Machine-learning estimates, not calculations

* wurtzite ZnO, one Be atom in place of a host Zn atom paired with an extra Li atom between lattice sites at nearest-neighbour distance: surrogate HSE06 binding energy evaluated at mid-gap 0.21 eV
* c-BAs, Mn_i defect with the W-on-B substitution as its nearest neighbour: ML-HSE06 charge-conserving binding energy for W_B(0) + Mn_i(0) → W_B–Mn_i(0) 0.95 eV
* CaF2 (Fm-3m), complex of C at a site normally held by F and the O interstitial at nearest-neighbour separation: ML-predicted HSE06 association energy for C_F(+1) + O_i(-1) → C_F–O_i(0) 4.17 eV
* wurtzite gallium nitride (P63mc, #186), pair made of beryllium at the gallium position and a vanadium interstitial defect: ML-estimated HSE06 hybrid DFT pairing energy (neutral defects, isolated defects minus complex) 4 eV
* α-quartz SiO2 (P3221), Br substituting for O directly beside a single Mg atom replacing Si: ML-HSE06 binding energy of the pair in charge state 0 2.98 eV
* zinc-blende ZnS, Li_i interstitial beside a Li_i interstitial: estimated HSE06 binding energy (positive if they attract) (Li_i(+1) + Li_i(+1) → Li_i–Li_i(+2)) -0.29 eV
* 2H-MoS2 (P63/mmc), Ta on Mo's site next to interstitial Ni: ML-estimated HSE06 binding energy of the complex formed via Ta_Mo(-1) + Ni_i(0) → Ta_Mo–Ni_i(-1) 0.1 eV
* HfZrO4 (Pc), I occupying one O site and the La_Zr substitutional defect side by side, an ordered alloy: surrogate HSE06 binding energy (positive if they attract) (I_O(+3) + La_Zr(+1) → I_O–La_Zr(+4)) 1.26 eV
* monoclinic HfO2, Mn at a site normally held by Hf immediately neighbouring the La_Hf substitutional defect: estimated HSE06 binding energy, neutral complex from neutral partners 1.01 eV
* β-Ga2O3, Mg_Ga substitution next to phosphorus replacing an oxygen atom: ML-HSE06 fixed-charge binding energy (q = +2) 1.48 eV
* bixbyite In2O3, P on O's site next to a vacancy of O: ML-estimated HSE06 energy lowering upon pairing, P_O(+5) + v_O(+2) → P_O–v_O(+7) -2.29 eV
* zinc-blende GaAs (F-43m), Ca_Ga substitutional defect and a single P atom replacing As on neighbouring sites: estimated HSE06 pair binding energy (Ca_Ga(-1) + P_As(0) → Ca_Ga–P_As(-1)) 0.18 eV